{"compound": "Hf3AlIn2Ge3Rh3", "space_group": "F-43m", "method": "ML-DFT (r2SCAN)", "interband imaginary permittivity ε″ at 2 eV": 19.0}
{"compound": "amorphous silicon boron aluminum oxynitride (B/(Si+B+Al) = 0.12, Al/(Si+B+Al) = 0.1, N/(N+O) = 0.3)", "method": "ML-r2SCAN+rVV10", "remark": "a learned potential made the glass", "average number of nearest neighbors per cation": 3.85}
{"compound": "tetragonal Bi1 Ge2 Sr5", "space_group": "I4/mcm", "method": "ML-DFT (r2SCAN)", "bulk modulus B [GPa]": 32}
{"compound": "tetragonal Ca2 Fe3 Ir4 Pd3 Sb4", "space_group": "I-42d", "method": "ML-DFT (r2SCAN)", "interband imaginary permittivity ε″ at 3 eV": 13.7}